Neural-network predictions for known or invented materials (not calculations).

ML-r2SCAN run on Sc5Si4 [P41212], (110) surface finished: surface energy = 1.48 J/m²
ML-r2SCAN+rVV10 with HSE06 band edges run on VTe2/ML WSi2N4 junction (remark: this method failed a lab check) finished: electron barrier = 1.78 eV
ML-r2SCAN run on hexagonal Rh2AlBi(10-10) surface [P-6m2, #187] finished: surface energy = 1.13 J/m²
ML-HSE06 run on tetragonal CsAgO [I4/mmm, #139], C(O) (remark: further charges may be stable) finished: transition level above valence band (+1/0) = 1.68 eV
ML-r2SCAN run on Au3Al on amorphous ZrO2 with 4.5 O/nm² between them (remark: a learned potential made the glass; this method failed a lab check) finished: effective work function = 4.82 eV
ML-r2SCAN run on orthorhombic Pd3Te2 [Pmma, #51] finished: bulk modulus = 101 GPa
ML-r2SCAN with HSE06 band edges run on SrWO4 [P4/nbm], Li on Sr's site (remark: further charges may be stable) finished: transition level above valence band (0/-1) = 1.32 eV
ML-r2SCAN run on tetragonal CdZn3S4 [I-42m, #121] finished: mean lattice thermal conductivity with one isotope of each element at 300 K by the Boltzmann equation in r2SCAN = 14.3 W/(m K)
ML-r2SCAN+rVV10 with HSE06 band edges run on Imm2 Cu2GeTe3(101)/P6_3/mmc SrIn2P2(0001) stack (remark: this method failed a lab check) finished: electron barrier = 0.93 eV
ML-r2SCAN+rVV10 run on Re(0001)/ML SnS2 junction finished: unrelaxed work of separation = 6.51 J/m²
ML-PBEsol run on trigonal CsHf6Ti3P12 [P31m, #157] finished: formation energy = -1.07 eV per atom
ML-r2SCAN+rVV10 run on tetragonal Na2MgSnSe4 [I-42m, #121] finished: bulk modulus = 29.5 GPa
ML-r2SCAN+rVV10 run on monoclinic LiGeC2As3 [C2/m, #12] finished: formation energy = -0.08 eV per atom
ML-r2SCAN+rVV10 run on amorphous Ge0.31Te0.3Se0.39 (remark: a learned potential made the glass) finished: density = 4.73 g/cm³
ML-r2SCAN run on monoclinic La3Sc4Co2Ag4Pd4 [Cm, #8] finished: estimated band gap = 0.00 eV
ML-HSE06 run on hexagonal MoO2(0001) surface [P6_3/mmc, #194], from the bulk band edges finished: ionization potential = 6.67 eV